amorphous Ag10Te58Se32 by ML-r2SCAN+rVV10 (remark: a learned potential made the glass) -> mass per unit volume 5.82 g/cc
gallium phosphate (R-3, rhombohedral) by ML-DFT (r2SCAN) -> high-frequency dielectric constant 2.39
In0.1875Ga0.8125Sb/Cd0.8125Mg0.1875Te on GaAs0.6875Sb0.3125(001) by ML-HSE06 + SOC (remark: this method failed a lab check) -> valence band discontinuity ΔE_v (positive if higher in In0.1875Ga0.8125Sb) 0.79 eV
C8H8CdN6S2 (P21/c), neutral S vacancy, S-rich by ML-r2SCAN+rVV10 -> formation enthalpy 1.27 eV
ErNiIr (Imma) by ML-DFT (r2SCAN) -> modulus of elasticity in shear 71 GPa
amorphous 28.2Al2O3·41MgO·20.5SrO·10.3SiO2 by an ML model of a learned potential -> density (d) 3.16 g/cc
In3Sc5K2O2 (I4/mmm, tetragonal) by ML-DFT (r2SCAN) -> bulk elastic modulus 31.6 GPa
MgBi2Te4 (Fd-3m, cubic) by ML-r2SCAN and r2SCAN+rVV10 -> high-frequency dielectric constant 12.0
YCrSb2 (Pnma) by ML-DFT (r2SCAN) -> bulk elastic modulus 67 GPa
Ag2TeH6 (P-31m, trigonal) by ML-hybrid DFT (HSE06) -> predicted band gap 1.92 eV
Ti3ErS6 (R-3) by ML-DFT (r2SCAN) -> bulk elastic modulus 70 GPa
junction between GaSb and In0.375Al0.625As0.375Sb0.625, pseudomorphic on In0.4375Al0.5625Sb(001) by ML-HSE06 + SOC (remark: this method failed a lab check) -> valence band discontinuity ΔE_v (positive if higher in GaSb) 0.41 eV